Machine-learning estimates, not calculations

| formula | symmetry | case | functional | remark | result |
|---|---|---|---|---|---|
| Al2O3 | R-3c | Ba migration by the vacancy mechanism, corundum, on Al's site, paired with a vacancy of Al, charge -4 | ML-DFT-r2SCAN | - | migration barrier 2.75 eV |
| 2H-molybdenum disulphide | - | V$_\text{Mo}$-Mn$_\text{i}$ | ML-DFT-HSE06 | - | pair binding energy (V$_\text{Mo}$′′ + Mn$_\text{i}^{•}$ ⇌ (V$_\text{Mo}$–Mn$_\text{i}$)′, energy cost of separating the pair) 3.49 eV |
| wurtzite ZnO | P63mc | N on O's site next to Re on Zn's site | ML-DFT-HSE06 | shallow levels aren't counted | trap level E$_t$ − E$_v$ (2+/+) 1.68 eV |
| GaN | P63mc | S migration by the interstitial mechanism, wurtzite, charge -2 | ML-estimated DFT-r2SCAN | - | migration barrier 1.29 eV |
| C | Fd-3m | F on C's site next to Mg on C's site | estimated DFT-HSE06 | shallow levels aren't counted | trap level E$_t$ − E$_v$ (−/2−) 4.67 eV |
| monoclinic hafnia | P2$_1$/c, No. 14 | migration of the phosphorus interstitial, 3+ charge state | estimated DFT-r2SCAN | - | migration barrier 2.51 eV |
| silicon (Si) | - | Cr$_\text{i}$-Si$_\text{i}$ | ML-DFT-HSE06 | - | pair binding energy (neutral pair from neutral constituents, energy cost of separating the pair) 2.28 eV |
| α-quartz silicon dioxide | - | C$_\text{Si}$-Li$_\text{i}$ | estimated DFT-HSE06 | - | pair binding energy (C$_\text{Si}^{×}$ + Li$_\text{i}$′ ⇌ (C$_\text{Si}$–Li$_\text{i}$)′, energy cost of separating the pair) 2.17 eV |
| sinoite (disilicon dinitride oxide) | - | Re$_\text{Si}$-V$_\text{O}$ | ML-DFT-HSE06 | - | pair binding energy (Fermi level at the conduction band minimum, energy cost of separating the pair) 1.27 eV |
| 2H-tungsten disulphide | P6$_3$/mmc, No. 194 | P$_\text{W}$-Si$_\text{W}$ | ML-predicted DFT-HSE06 | shallow levels aren't counted | trap depth E$_c$ − E$_t$ (−/2−) 0.71 eV |
| zircon-type hafnium orthosilicate | I4$_1$/amd, No. 141 | migration of the vanadium interstitial, neutral charge state | estimated DFT-HSE06 | - | migration barrier 0.89 eV |
| hexagonal lanthana | - | Cu$_\text{La}$-H$_\text{i}$ | surrogate DFT-HSE06 | - | pair binding energy (Cu$_\text{La}$′′ + H$_\text{i}$′ ⇌ (Cu$_\text{La}$–H$_\text{i}$)′′′, energy cost of separating the pair) 0.26 eV |
| β-Ga2O3 | C2/m | Cd on Ga's site next to K on Ga's site | ML-predicted DFT-HSE06 | shallow levels aren't counted | trap level E$_t$ − E$_v$ (+/0) 0.72 eV |
| IGZO (InGaZnO$_4$) | P2/m, No. 10 | Mg$_\text{Ga}$-F$_\text{i}$, atomically ordered alloy | ML-predicted DFT-HSE06 | shallow levels aren't counted | trap depth E$_c$ − E$_t$ (0/−) 2.12 eV |
| rutile stannic oxide | - | Hf$_\text{Sn}$-Nb$_\text{Sn}$ | estimated DFT-HSE06 | - | pair binding energy (neutral pair from neutral constituents, energy cost of separating the pair) 0.16 eV |
| monoclinic zirconium dioxide | - | In$_\text{Zr}$-Sn$_\text{Zr}$ | ML-estimated DFT-HSE06 | - | pair binding energy (neutral pair from neutral constituents, energy cost of separating the pair) 0.15 eV |